Rough figures, taken from calculations and perturbed at random

We ran approximate r2SCAN on diffusion of interstitial nitrogen in α-quartz SiO2 (triply negative) (remark: r2SCAN's barrier changed by +0.39 eV from the smaller supercell to the larger, so it may not be converged in the cell's size; In r2SCAN another form that isn't compact lies up to 0.2 eV below the one that the barrier counts from; The lowest form's or the saddle's largest moves, in the smaller cell and then in HSE06, add up to over 0.8 Å, so HSE06's value is less sure) and found that its E_mig for 3D diffusion is 2.04 eV.

We ran approximate r2SCAN on diffusion of interstitial lithium in hexagonal BN (singly positive) and found that its migration energy barrier E_m parallel to the (0 0 1) plane is 0.12 eV.

When Al migration by the interstitial mechanism in HfZrO4 (Pc) (ordered ferroelectric, charge +3) is calculated with approximate r2SCAN, the migration barrier E_m in the [1 0 0] direction is 2.31 eV.

We ran approximate r2SCAN on Na migration by the interstitial mechanism in CaF2 (Fm-3m) (fluorite-type, charge +1) and found that its E_mig for 3D diffusion is 2.71 eV.

When migration of the N_Se–V_Se pair in ZnSe (singly positive) is calculated with approximate r2SCAN, the E_mig for 3D diffusion is 3.18 eV.

When diffusion of interstitial hafnium in ordered zinc-blende In0.5Ga0.5As (doubly positive) is calculated with approximate HSE06, the migration energy barrier E_m parallel to the (0 0 1) plane is 1.42 eV.

When diffusion of interstitial beryllium in ordered crystalline InGaZnO4 (doubly positive) is calculated with approximate r2SCAN, the migration barrier E_m in the [0 1 0] direction is 0.91 eV.

We ran approximate HSE06 on Ca migration by the vacancy mechanism in Y2O3 (Ia-3) (bixbyite, on Y's site, paired with a vacancy of Y, charge -4) (remark: The guest and the vacancy have formal charges of one sign, so they may repel, and be kept together only by the definition) and found that its E_mig for 3D diffusion is 2.29 eV.

We ran approximate HSE06 on Ge migration by the vacancy mechanism in GaSb (F-43m) (zinc-blende, on Ga's site, paired with a vacancy of Ga, charge -2) and found that its E_mig for 3D diffusion is 1.7 eV.

We ran approximate HSE06 on He migration by the interstitial mechanism in BeO (P63mc) (wurtzite, charge 0) and found that its migration barrier E_m in the [0 0 1] direction is 1.85 eV.

We ran approximate r2SCAN on Sn migration by the interstitial mechanism in YOF (R-3m) (rhombohedral, charge +4) (remark: The r2SCAN search in the smaller supercell gave a path whose top lies 0.7 eV above this path's highest saddle in that same cell; In r2SCAN a form with the displaced host atom further from the guest, or the host further rearranged, lies up to 0.1 eV below the lowest compact form; In r2SCAN the search met a form with two or more host atoms on other elements' sites, 3.7 eV under the path's top; The r2SCAN search in 96 sites also met a path whose top is at only about 2.3 eV; The lowest form's or the saddle's largest moves, in the smaller cell and then in HSE06, add up to over 0.8 Å, so HSE06's value is less sure) and found that its migration energy barrier E_m parallel to the (0 0 1) plane is 2.82 eV.

We ran approximate r2SCAN on S migration by the interstitial mechanism in ZrSiO4 (I41/amd) (zircon-type, charge +2) and found that its migration barrier E_m in the [0 0 1] direction is 1.21 eV.